Learned estimates of DFT results for possibly hypothetical materials:

compound & space group & system & theory & remark & E$_{form}$ (mid-gap Fermi level, growth conditions favoring the defect) [eV] \\
\hline
BeWN$_2$ & P6$_3$mc & H interstitial defect (H$_\text{i}$) & an ML model of the study of a defect (r2SCAN, against HSE06's band edges) & further charges may be stable & 3.10 \\